Estimated by a model fitted to DFT

molybdenite (MoS2) [P63/mmc], Fe_Mo-Fe_i complex | surrogate DFT-HSE06 | pair binding energy (neutral defects, energy released on pairing) 0.12 eV
c-Si, C_i-Cl_i complex | ML-estimated DFT-HSE06 | pair binding energy ((C_i-Cl_i)′ formed from C_i′ + Cl_i^{×}, energy released on pairing) 2.23 eV
m-HfO2, H_i-Ni_i complex | estimated DFT-HSE06 (remark: shallow levels aren't counted) | (+2/+3) CTL below the CBM 3.61 eV
baddeleyite (ZrO2), v_Zr-Be_i complex | ML-predicted DFT-HSE06 | pair binding energy ((v_Zr-Be_i)^{•} formed from v_Zr′ + Be_i^{••}, energy released on pairing) 2.41 eV
zincblende ZnSe [F-43m], migration of the In interstitial, charge state +3 | surrogate DFT-r2SCAN | migration barrier 1.17 eV
cubic MgO [Fm-3m], Br_O-La_Mg complex | estimated DFT-HSE06 | pair binding energy ((Br_O-La_Mg)^{••} formed from Br_O^{•} + La_Mg^{•}, energy released on pairing) -0.33 eV
alpha-quartz SiO2, B_Si-Cu_i complex | ML-DFT-HSE06 | pair binding energy ((B_Si-Cu_i)^{×} formed from B_Si′ + Cu_i^{•}, energy released on pairing) 1.67 eV
wurtzite ZnO [P63mc], v_O-Cl_i complex | ML-estimated DFT-HSE06 | pair binding energy (Fermi energy at mid-gap, energy released on pairing) 0.11 eV
rutile titania, potassium-on-titanium substitution paired with fluorine in an interstitial position | ML-predicted DFT-HSE06 | pair binding energy ((K_Ti-F_i)′′ formed from K_Ti′ + F_i′, energy released on pairing) 0.96 eV
fluorite CaF2, C_Ca-Mg_Ca complex | surrogate DFT-HSE06 | pair binding energy (neutral defects, energy released on pairing) 0.51 eV
zincblende GaAs [F-43m], Ag_Ga-Be_Ga complex | estimated DFT-HSE06 | pair binding energy ((Ag_Ga-Be_Ga)^{×} formed from Ag_Ga^{×} + Be_Ga′ + h⁺, energy released on pairing) 0.18 eV
Si2N2O [Cmc21], vacancy of Si next to interstitial Mn | ML-DFT-HSE06 | pair binding energy ((v_Si-Mn_i)′′′ formed from v_Si′′′ + Mn_i^{×}, energy released on pairing) 4.25 eV
zincblende ZnS [F-43m], Se_S-Cr_i complex | surrogate DFT-HSE06 (remark: shallow levels aren't counted) | (0/+1) CTL below the CBM 1.19 eV
wurtzite AlN [P63mc], Cl_N-Hf_Al complex | surrogate DFT-HSE06 | pair binding energy ((Cl_N-Hf_Al)^{•} formed from Cl_N^{×} + Hf_Al^{•}, energy released on pairing) 1.27 eV
3C-SiC [F-43m], Al on Si's site next to Ge on Si's site | ML-estimated DFT-HSE06 | pair binding energy ((Al_Si-Ge_Si)′ formed from Al_Si′ + Ge_Si^{×}, energy released on pairing) -0.07 eV
monoclinic ordered Hf0.5Zr0.5O2 [Pc], Ba_Zr-Zn_Hf complex, an ordered alloy | estimated DFT-HSE06 | pair binding energy (Fermi energy at the conduction band edge, energy released on pairing) -0.25 eV
diamond-cubic C [Fd-3m], migration of the Ba interstitial, charge state +2 | ML-predicted DFT-r2SCAN | migration barrier 3.14 eV
rutile SnO2 [P42/mnm], C on O's site next to Ca on Sn's site | estimated DFT-HSE06 (remark: shallow levels aren't counted) | (0/+2) CTL above the VBM 2.45 eV
α-Al2O3 [R-3c], F_O-Mo_Al complex | ML-predicted DFT-HSE06 | pair binding energy ((F_O-Mo_Al)^{•} formed from F_O^{•} + Mo_Al^{×}, energy released on pairing) 0.21 eV
ZrSiO4 [I41/amd], Ca on Si's site next to Cl on O's site | ML-estimated DFT-HSE06 | pair binding energy ((Ca_Si-Cl_O)^{•••} formed from Ca_Si^{••} + Cl_O^{•}, energy released on pairing) 0.79 eV
InGaZnO4 [P2/m], Se on O's site next to Sr on Ga's site, an ordered alloy | ML-DFT-HSE06 (remark: shallow levels aren't counted) | (-1/0) CTL below the CBM 1.45 eV
C-type Y2O3, Be_Y-Ca_Y complex | ML-predicted DFT-HSE06 (remark: shallow levels aren't counted) | (0/+1) CTL above the VBM 0.9 eV
zincblende ZnTe [F-43m], migration of the Br interstitial, charge state +3 | ML-DFT-r2SCAN | migration barrier 1.02 eV
α-quartz GeO2, C_O-F_i complex | surrogate DFT-HSE06 | pair binding energy ((C_O-F_i)^{•••} formed from C_O^{••} + F_i^{•}, energy released on pairing) 3.66 eV